Predictions of a model fitted to DFT for known or invented materials (not first-principles results):

ML-r2SCAN+rVV10 with HSE06 band edges gives Pnma ZrPtGe(101) on Pn-3m Cu2O(110) (remark: this method failed a lab check) an E_c − E_F at the interface of 0.68 eV.
ML-r2SCAN+rVV10 gives amorphous tin germanium hafnium oxide (Ge/(Sn+Ge+Hf) = 0.17, Hf/(Sn+Ge+Hf) = 0.15) (remark: a learned potential made the glass) a mass per unit volume of 6.63 g/cc.
ML-r2SCAN+U gives the O–Ti exchange defect in Ti3O4F4 in C222, no. 21 (charge: 0) a total energy change on exchanging the positions of two nearby atoms of 8.63 eV.
ML-r2SCAN+rVV10 predicts that In3AcO4Br4 in C2/m, no. 12 has an estimated bandgap of 2.51 eV.
ML-r2SCAN gives U2Zr6P9 in P-31m a bulk modulus K of 106 GPa.
ML-r2SCAN+rVV10 predicts that Cu2AgSbS4 in I-42m, no. 121 has an estimated bandgap of 0.05 eV.
ML-r2SCAN gives La3Al4IrO12 in P-3m1 an electronic contribution to the dielectric constant from r2SCAN of 4.76.
ML-HSE06 predicts that RhFeO5P(110) surface in Pnma, no. 62 (from the bulk band edges) has an IP of 6.87 eV.
ML-r2SCAN gives Rh3Hf on amorphous SiO2 (remark: a learned potential made the glass; this method failed a lab check) an effective work function of the metal on the dielectric of 4.35 eV.
ML-r2SCAN predicts that the crystalline V3TiN4/a-Al2O3 interface (remark: a learned potential made the glass; this method failed a lab check) has an effective work function of the metal on the dielectric of 3.77 eV.
ML-HSE06+SOC gives a GaP0.125As0.875/Ge heterostructure, strained to GaAs (001) (remark: this method failed a lab check) a conduction band lineup (Ge measured from GaAs0.875P0.125) of -0.07 eV.
ML-r2SCAN+rVV10 with HSE06 band edges gives ML BiOBr on a NiTe2 electrode (remark: this method failed a lab check) an E_c − E_F at the interface of -0.15 eV.
ML-r2SCAN+rVV10 gives the PbClF(001)/Ba2ZrO4(001) interface (remark: this method failed a lab check) a separation work of 0.36 J m⁻².
ML-r2SCAN+rVV10 with HSE06 band edges predicts that monolayer MoTe2 on Pd(100) (remark: this method failed a lab check) has an E_c − E_F at the interface of 0.86 eV.
ML-r2SCAN gives SnIn2Cu2 in P6/mmm, no. 191 a ρ(300 K) of 9.9 μΩ cm.
ML-PBEsol predicts that Pt2Mg8Si in Immm, no. 71 has a bulk modulus K of 67 GPa.